Estimated by a model fitted to DFT

Q: What does ML-predicted HSE06 give for a complex of a substitutional yttrium impurity at the scandium site and a substitutional chlorine impurity at the oxygen site in cubic Sc2O3?
A: The binding energy ((Cl_O–Y_Sc)• from Cl_O• + Y_Sc×, energy released on pairing) is 0.16 eV.

Q: What does ML-HSE06 give for a complex of an oxygen vacancy and a substitutional zinc impurity at the copper site in cuprite (Cu2O)?
A: The binding energy ((Zn_Cu–V_O)′ from Zn_Cu′ + V_O×, energy released on pairing) is 0.34 eV.

Q: What does ML-estimated HSE06 give for As on Al's site next to Si on N's site in wurtzite AlN (P63mc)?
A: The binding energy ((As_Al–Si_N)••••• from As_Al•• + Si_N•••, energy released on pairing) is -1.19 eV.

Q: What does ML-predicted HSE06 give for a complex of a substitutional gallium impurity at the lanthanum site and a substitutional beryllium impurity at the aluminum site in rhombohedral LaAlO3?
A: The binding energy ((Be_Al–Ga_La)′ from Be_Al′ + Ga_La×, energy released on pairing) is 0.21 eV.